Approximate values: calculated results with some random noise added.

Turning to diffusion of interstitial He in Si (neutral), the approximate DFT (r2SCAN) 3D migration energy barrier E_m amounts to about 0.48 eV.
In the approximate DFT (r2SCAN) description of vacancy-mediated vanadium diffusion on the W sublattice in W, the energy of vacancy formation is 3.8 eV.
Q: What is the approximate hybrid DFT (HSE06) energy of the highest-lying transition state in which the impurity atom moves for C migration by the vacancy mechanism in BeO (P63mc, wurtzite, on O's site, paired with a vacancy of O, charge 0)? A: 1.70 eV.
Property: segregation energy normalized by the number of defects; system: a Σ5(210) grain boundary in Mo with O in hole 2; approximate r2SCAN (VASP, on a learned potential's structure, cutoff ev: 450, mesh ang: 32, semicore: True) value: -2.08 eV.
With the approximate DFT (r2SCAN) functional, the dopant energy difference (Si₀.₅Ge₀.₅ interior minus Si interior) for interstitial H at the Si₀.₅Ge₀.₅/Si(111) interface (at a coverage of 1.95 × 10¹⁴ atoms cm⁻²) (remark: the alloy is an ordered stand-in) works out to about 0.0 eV.
Turning to Be in place of Al or Ga at the interface of Al0.25Ga0.75N on GaN(0001) (2.85×10¹⁴ per cm²), the approximate DFT (r2SCAN) energy for Al-site substitution in the Al₀.₂₅Ga₀.₇₅N interior with respect to the main interfacial site amounts to about 0.0 eV.
